Output of a DFT surrogate.

ML-DFT-r2SCAN run on Ca3In2P4 [C2/c, monoclinic] finished: r2SCAN high-frequency relative permittivity = 8.6
ML-r2SCAN+rVV10 run on Rb2Se3(010) (Cmc21) on top of GeSb2Te4(0001) (R-3m) (remark: this method failed a lab check) finished: W_sep = 0.33 J/m^2
ML-r2SCAN+rVV10 run on C16H24Mn2N2O10 [P-1, triclinic] finished: mh = 23.1 m0
ML-r2SCAN+rVV10 run on amorphous Hf78Nb22 oxide (remark: a learned potential made the glass) finished: density (d) = 8.31 g/cm3
ML-DFT-r2SCAN run on (010)-oriented KBi3O4I2 surface [Ama2, orthorhombic] finished: surface energy = 0.25 J/m^2
ML-DFT-r2SCAN run on Sr2Ga2Ti [C2/m] finished: E_form = -0.34 eV/atom
ML-RPBE run on (001)-oriented Cr4Si3 surface [I4/mmm, tetragonal] finished: energy of adsorption of OH (GGA-RPBE) = -0.67 eV
an ML model of a dielectric-dependent hybrid+SOC run on interface of β-Al0.25In0.25Ga1.5O3 with β-Ga1.25Al0.75O3, coherently strained to (−201)-oriented β-Al1.5In0.25Ga0.25O3 (remark: this method failed a lab check) finished: VBM of β-Al0.25In0.25Ga1.5O3 relative to β-Al0.75Ga1.25O3 = 0.29 eV